Estimates, from a fitted model

For each compound: ML-estimated mean atomic volume [Å³ per atom]; ML-estimated Debye temperature θ_D [K]
NaLi0.94Y2Tl0.06F8 (Cmcm, No. 63): 12.52 393
Gd6FeCo2: 24.5 184
TbIr3B2: 13.24 401
Sb5NO10: 13.72 343
NaGa2F7: 12.18 417
Cd0.2Zn0.8As: 20.5 267
Cs0.83K0.17Cl: 36.2 165
COCsBr: 28.3 117
YH4N2: 9.53 448
CdSe0.22S0.78: 25.7 207
Rb2LiGaH6: 14.51 294
NbH7C2O2: 9.44 323
Zn0.9Cu0.1Fe2O4 (Fd-3m, No. 227): 10.61 531
CsCOF3: 18.40 167
MnP6H6S2N4: 14.87 315
RbHg5Cl11: 28.1 119
K4Si3Gd0.2B5.8O17: 12.26 538
TbMg2Si2: 20.3 423
Ba0.33Sr0.67SnH6O6: 9.80 375
Zn0.94Fe0.06Al2O4: 9.51 741
DyK2ZrAg3Te6: 30.6 155
Na2MnP2H2O6: 11.83 414
Li2CoAsO4F: 10.84 476
Be3Ga2Ge6Te18: 30.0 188